A fitted model's guesses for known or invented materials (not simulated directly):

Calculations on the LiF (001)–Na (110) interface with ML-r²SCAN+rVV10 with HSE06 band edges yield an Ec − EF at the interface of 4.65 eV. With ML-DFT-HSE06, we obtain for antisite vanadium on the Cl sublattice in Sr₅V₃O₁₂Cl in P6₃/m, No. 176 (remark: further charges may be stable) an E(+/0) - E_VBM of 3.81 eV. Calculations on the Fe_B defect in MgB₄ in Pnma, No. 62 (in the growth that favours it most) with ML-r²SCAN with HSE06 band edges (remark: further charges may be stable) yield a ΔHf (EF = E_VBM + Eg/2) of 2.76 eV. With ML-DFT-HSE06, we obtain for HfCdCuO₄ in Cc, No. 9 a static dielectric constant of 17.5. Calculations on amorphous silicon yttrium oxide (Si₀.₉₃Y₀.₀₇O₁.₉₆₅) with an ML model of a learned potential yield a specific mass of 2.35 g/cc. With ML-DFT-r2SCAN, we obtain for the (221) surface of Ti7Se4 in C2/m a surface energy γ of 0.90 J/m². With ML-r²SCANh, we obtain for CaNbF₇ in P2₁/m, No. 11 a ΔHf of -3.72 eV atom⁻¹. With ML-r²SCAN+rVV10 with HSE06 band edges, we obtain for rhombohedral B₆P (0001) covered by CrB-type TaB (001) (remark: this method failed a lab check) an Ec − EF at the interface of 1.27 eV. Calculations on the LaAlO₃ (112̄0)–Zr (0001) interface with ML-r²SCAN+rVV10 (remark: this method failed a lab check) yield a separation work of 2.15 J/m². With ML-DFT-r2SCAN, we obtain for TiVRh₄ in P4/mmm, No. 123 a predicted energy gap of 0.00 eV. Calculations on RbTaSi₁₄S₁₃ in P2₁/c, No. 14 with ML-DFT-r2SCAN yield a κL (avg., isotopically pure, 300 K, r2SCAN-BTE) of 1.62 W/(m K). With ML-DFT-r2SCAN, we obtain for Li₂In₂TeSe₃ in Pm, No. 6 a r2SCAN high-frequency relative permittivity of 5.79. Calculations on the BaO (001)–Re (0001) interface with ML-r²SCAN+rVV10 with HSE06 band edges yield an Ec − EF at the interface of 0.95 eV. Calculations on the PbHfO₃/AgNbO₃ interface, pseudomorphic on PbSnO₃(001) with an ML model of a dielectric-dependent hybrid with spin–orbit coupling (remark: this method failed a lab check) yield a conduction band offset of AgNbO₃ with respect to PbHfO₃ of -1.23 eV. Calculations on monolayer antimonene in contact with Cr (100) with ML-r²SCAN+rVV10 with HSE06 band edges (remark: this method failed a lab check) yield an Ec − EF at the interface of 1.11 eV. Calculations on orthorhombic TlAgTe (001) on top of cubic BaSnO₃ (100) with ML-r²SCAN+rVV10 (remark: this method failed a lab check) yield an ideal work of separation (W_sep) of 0.94 J/m².